Properties predicted by machine learning for materials that may not exist:

1. C18H20 (P21/c): ML-r2SCAN and r2SCAN+rVV10 static dielectric constant κ 3.62
2. tetragonal MgZr(PO4)2 (I-4m2, #119): ML-DFT-r2SCAN static dielectric constant κ 12.0
3. monoclinic Zn3(BO3)(AsO4) (Cm, #8): ML-DFT-r2SCAN static dielectric constant κ 10.2
4. monoclinic SrZr3(BS3)4 (C2, #5): ML-r2SCAN+U and HSE06 static dielectric constant κ 12.0
5. hexagonal Ca6BN5 (P63/mcm, #193): ML-r2SCAN and PBEsol+U static dielectric constant κ 14.0
6. NdSF (P4/nmm): ML-DFT-r2SCAN static dielectric constant κ 15.1
7. orthorhombic Ca3Mg3NbF16 (Pnc2, #30): ML-DFT-r2SCAN static dielectric constant κ 7.4
8. Sr2FeZn(CN2)4 (Cm): ML-r2SCANh static dielectric constant κ 9.2